Neural-network predictions for possibly hypothetical materials.

formula & method & remark & hole barrier from the first layer into the second [eV] \\
\hline
PbTiO$_{3}$/SrZr$_{x}$Ti$_{1-x}$O$_{3}$ (x = 0.25) interface grown on K$_{0.5}$Na$_{0.5}$Ta$_{0.25}$Nb$_{0.75}$O$_{3}$(001) & an ML model of a dielectric-dependent hybrid + spin-orbit coupling & this method failed a lab check & 1.2 \\
PbSn0.5Ti0.5O3/SrHf0.75Sn0.25O3 on BaHf0.75Sn0.25O3(001) & an ML model of a dielectric-dependent hybrid + spin-orbit coupling & this method failed a lab check & 1.2 \\
BaSnO$_{3}$/Sr$_{x}$Pb$_{1-x}$TiO$_{3}$ (x = 0.5) interface grown on KTaO$_{3}$(001) & an ML model of a dielectric-dependent hybrid + spin-orbit coupling & this method failed a lab check & -1.6 \\
KTaO$_{3}$/La$_{x}$Y$_{1-x}$ScO$_{3}$ (x = 0.5) interface grown on KTaO$_{3}$(001) & an ML model of a dielectric-dependent hybrid + spin-orbit coupling & this method failed a lab check & -0.1 \\
β-Al$_{1.25}$In$_{0.5}$Ga$_{0.25}$O$_{3}$/β-Al$_{0.25}$In$_{0.25}$Ga$_{1.5}$O$_{3}$ interface grown on β-Al$_{0.75}$In$_{0.5}$Ga$_{0.75}$O$_{3}$($\bar{2}$01) & an ML model of a dielectric-dependent hybrid + spin-orbit coupling & this method failed a lab check & -0.1 \\
β-AlIn$_{x}$Ga$_{1-x}$O$_{3}$ (x = 0.25)/β-Al$_{x}$In$_{1-x}$GaO$_{3}$ (x = 0.5) interface grown on β-Al$_{0.75}$Ga$_{1.25}$O$_{3}$(010) & an ML model of a dielectric-dependent hybrid + spin-orbit coupling & this method failed a lab check & -0.3 \\
LaLuO$_{3}$/Ba$_{0.5}$Sr$_{0.5}$Hf$_{0.25}$Ti$_{0.75}$O$_{3}$ interface grown on LaScO$_{3}$(001) & an ML model of a dielectric-dependent hybrid + spin-orbit coupling & this method failed a lab check & 0.2 \\
La$_{x}$Bi$_{1-x}$LuO$_{3}$ (x = 0.5)/PbHf$_{x}$Sn$_{1-x}$O$_{3}$ (x = 0.75) interface grown on YInO$_{3}$(001) & an ML model of a dielectric-dependent hybrid + spin-orbit coupling & this method failed a lab check & 0.3 \\
Ba$_{x}$Pb$_{1-x}$SnO$_{3}$ (x = 0.5)/Ba$_{x}$Ca$_{1-x}$SnO$_{3}$ (x = 0.5) interface grown on LaAl$_{0.5}$Ga$_{0.5}$O$_{3}$(001) & an ML model of a dielectric-dependent hybrid + spin-orbit coupling & this method failed a lab check & 1.0 \\
AgNbO3/Sr0.5Ca0.5HfO3 on KTaO3(001) & an ML model of a dielectric-dependent hybrid + spin-orbit coupling & this method failed a lab check & 1.2 \\
β-(Al$_{x}$Ga$_{1-x}$)$_{2}$O$_{3}$ (x = 0.75)/β-(Al$_{x}$Ga$_{1-x}$)$_{2}$O$_{3}$ (x = 0.375) interface grown on β-Ga$_{2}$O$_{3}$(010) & an ML model of a dielectric-dependent hybrid + spin-orbit coupling & this method failed a lab check & -0.1 \\
K0.5Na0.5Nb0.5Sb0.5O3/CaSnO3 on La0.5Bi0.5Al0.25Sc0.75O3(001) & an ML model of a dielectric-dependent hybrid + spin-orbit coupling & this method failed a lab check & 0.3 \\
PbHfO3/SrZr0.5Sn0.5O3 on LSAT(001) & an ML model of a dielectric-dependent hybrid + spin-orbit coupling & this method failed a lab check & 1.6 \\
BaHf$_{x}$Ti$_{1-x}$O$_{3}$ (x = 0.75)/BiScO$_{3}$ interface grown on Ba$_{0.5}$Pb$_{0.5}$Hf$_{0.25}$Sn$_{0.75}$O$_{3}$(001) & an ML model of a dielectric-dependent hybrid + spin-orbit coupling & this method failed a lab check & -0.8 \\
β-(Al$_{x}$Ga$_{1-x}$)$_{2}$O$_{3}$ (x = 0.75)/β-(Al$_{x}$Ga$_{1-x}$)$_{2}$O$_{3}$ (x = 0.625) interface grown on β-Al$_{0.5}$Ga$_{1.5}$O$_{3}$($\bar{2}$01) & an ML model of a dielectric-dependent hybrid + spin-orbit coupling & this method failed a lab check & -0.1 \\
β-Al$_{0.5}$In$_{0.25}$Ga$_{1.25}$O$_{3}$/β-AlGaO$_{3}$ interface grown on β-In$_{0.25}$Ga$_{1.75}$O$_{3}$($\bar{2}$01) & an ML model of a dielectric-dependent hybrid + spin-orbit coupling & this method failed a lab check & 0.3 \\